Neural-network predictions for materials that may not exist (not simulated directly)

With ML-r²SCAN+rVV10, we obtain for monoclinic NiCa2 (No. 12) a shear modulus of 13.6 GPa.
Calculations on rhombohedral BiNiSr (No. 166) with ML-r²SCAN+rVV10 yield a shear modulus of 21.8 GPa.
Calculations on ThPd5Au2 (I4/mmm) with ML-r2SCAN meta-GGA yield a shear modulus of 46.9 GPa.
With ML-r²SCAN+rVV10, we obtain for orthorhombic ZnBaTe4As4P14 (No. 23) a shear modulus of 16.1 GPa.
With ML-r2SCAN meta-GGA, we obtain for K3CrO4 (Fmm2) a shear modulus of 17.2 GPa.
Calculations on tetragonal Ru7AsP3 (No. 139) with ML-r2SCAN meta-GGA yield a shear modulus of 89 GPa.
Calculations on tetragonal Al2Ca2Ba8AsO3 (No. 123) with ML-r²SCAN+rVV10 yield a shear modulus of 22.4 GPa.
Calculations on Ta2NbMo2 (C2/m) with ML-r2SCAN meta-GGA yield a shear modulus of 72 GPa.